Surrogate-model predictions

| Formula | Space group | System | Method | Migration barrier [eV] |
|---|---|---|---|---|
| orthorhombic HfO2 | Pca21 | vacancy-assisted diffusion of substitutional yttrium on hafnium sites, polar orthorhombic, net charge -5 | surrogate r2SCAN meta-GGA | 2.91 |